Estimates for ideal, clean interfaces

crystal  theory  remark  ideal work of separation [J/m2]
Ce(001) on V-ended VB2(0001) (aluminium diboride structure)  ML-predicted r2SCAN+rVV10  this method has passed no lab check, and failed one on pairs that react  3.18
FeNi3 (100)/SnS2 (0001)  ML-predicted r2SCAN+rVV10  this method failed a lab check: work of separation  2.78